These calculated values have been blurred a little, so none is exact

| compound | symmetry | case | functional | result |
|---|---|---|---|---|
| diamond cubic Si | Fd-3m | Se on Si's site next to interstitial N | approximate hybrid DFT (HSE06) | binding energy of the complex (energy released on pairing) for Fermi energy at the conduction band edge 1.42 eV |
| alpha-aluminum oxide | R-3c, #167 | vacancy–gallium complex (V(O)–Ga(Al)) | approximate hybrid DFT (HSE06) | (2+/0) transition level above the valence band 2.84 eV |